| crystal | space group | functional | V/N [Å3/atom] |
|---|---|---|---|
| Ba2Ca4Ga3Pt3Br3 | I4mm | ML-r2SCAN+rVV10 | 26 |